Neural-network predictions for real and hypothetical materials (not simulated directly):

1. ScAl(BO3)2 [R-3]: ML-r2SCAN meta-GGA conduction-band effective mass along c 5.4 m0
2. tin nickel oxide Sn2NiO6 [P42/mnm]: ML-r2SCAN meta-GGA conduction-band effective mass along c 2.68 m0
3. cesium rubidium chloride Cs4RbCl5 [Immm]: ML-r2SCAN+rVV10 conduction-band effective mass along c 0.43 m0
4. holmium sodium sulfide HoNaS2 [P41212]: ML-r2SCAN meta-GGA conduction-band effective mass along c 0.71 m0
5. rubidium platinum lead sulfide Rb2PtPbS3 [P21/c]: ML-r2SCAN+rVV10 conduction-band effective mass along c 0.75 m0
6. potassium lithium titanium sulfide K2Li2TiS4 [P42/mcm]: ML-r2SCAN+rVV10 conduction-band effective mass along c 2.49 m0
7. Sr2Mg4Sb3As [P-3m1]: ML-r2SCAN+rVV10 conduction-band effective mass along c 1.76 m0
8. cesium samarium chromium oxide Cs4Sm2Cr4O11 [P-1]: ML-r2SCAN meta-GGA conduction-band effective mass along c 2.04 m0